{"formula": "Zn2Au5Ca", "sg": "#71", "xc": "ML-r²SCAN", "cohesive energy [eV/atom]": 3.12}